Estimated by a model fitted to DFT

We ran ML-predicted r²SCAN+rVV10 on Y(0001)/InTaO<sub>4</sub>(010) (wolframite type) (remark: this method failed a lab check: a work of adhesion's change between two substrates) and found that its work of separation is 3.29 J/m². We ran ML-predicted r²SCAN+rVV10 on cubic LaCd(110) with an orthorhombic HfSi(001) overlayer and found that its work of separation is 2.16 J/m².